Predictions of a model fitted to DFT for real and hypothetical materials (not simulated directly).

[ML-r2SCAN+rVV10] Hf₃Mg₃Mn₃Cd₈S₂₆ in Imma, neutral V_Mn, in the manganese-rich limit: formation enthalpy = 4.49 eV
[ML-DFT-r2SCAN] Ta₄Mn₂V₉Hg₂B₂₀ in Ima2, neutral Vac_B, in the boron-rich limit: formation enthalpy = 0.85 eV